These calculated values have been blurred a little, so none is exact

[approximate HSE06] diamond cubic elemental silicon in Fd-3m, divacancy (V2) (VSi–VSi): transition level below conduction band (-1/-2) = 0.32 eV
[approximate HSE06] ferroelectric orthorhombic hafnium(IV) oxide, Sc–Si complex (ScHf–SiHf) (remark: the host may rearrange around Sc_Hf–Si_Hf(+1)): transition level below conduction band (+1/0) = 5.46 eV
[approximate HSE06] monoclinic hafnium zirconate (HfZrO4) in Pc, substitutional Y on the Zr site (YZr), an ordered alloy (remark: the host may rearrange around Y_Zr(+1)): transition level below conduction band (+1/0) = 5.6 eV
[approximate HSE06] β-trisilicon tetranitride, O–H complex (O_N–H_i) (remark: the host may rearrange around O_N–H_i(-4); some electrons of O_N–H_i(-4) may be the host's own; O_N–H_i(-4) may not be converged): transition level below conduction band (-2/-4) = 0.47 eV
[approximate HSE06] cubic scandium sesquioxide, F–Si complex (FO–SiSc): transition level below conduction band (0/-2) = 0.85 eV
[approximate HSE06] α-Al2O3 in R-3c, Ge on Al's site next to Zr on Al's site (remark: some electrons of Ge_Al–Zr_Al(-3) may be the host's own): transition level below conduction band (-2/-3) = 0.06 eV